Task: estimate the ML-r2SCAN result for the interface between largely disordered AlPd and amorphous zirconia, with 7 interfacial O atoms per nm² (remark: a learned potential made the glass; this method failed a lab check).
Answer: effective work function (EWF) 4.0 eV

Task: estimate the ML-r2SCAN result for the interface between crystalline tantalum nitride and amorphous hafnium silicate (remark: a learned potential made the glass; this method failed a lab check).
Answer: effective work function (EWF) 5.0 eV

Task: estimate the ML-r2SCAN result for the interface between crystalline HfZr and amorphous alumina (remark: a learned potential made the glass; this method failed a lab check).
Answer: effective work function (EWF) 3.6 eV

Q: What does ML-r2SCAN give for the interface between crystalline Ti3VN4 and amorphous hafnium silicate, with 2 interfacial O atoms per nm² (remark: a learned potential made the glass; this method failed a lab check)?
A: The effective work function (EWF) is 4.8 eV.

Q: What does ML-r2SCAN give for crystalline ScN on amorphous HfO2 with 4.5 O/nm² between them (remark: a learned potential made the glass; this method failed a lab check)?
A: The effective work function (EWF) is 4.3 eV.

Task: estimate the ML-r2SCAN result for Lu3Zn on amorphous HfSiO4 with 2 O/nm² between them (remark: a learned potential made the glass; this method failed a lab check).
Answer: effective work function (EWF) 3.7 eV

Task: estimate the ML-r2SCAN result for Pb3Nb on amorphous Al2O3 (remark: a learned potential made the glass; this method failed a lab check).
Answer: effective work function (EWF) 4.1 eV

Q: What does ML-r2SCAN give for crystalline Ru3Sc on amorphous HfO2 (remark: a learned potential made the glass; this method failed a lab check)?
A: The effective work function (EWF) is 4.1 eV.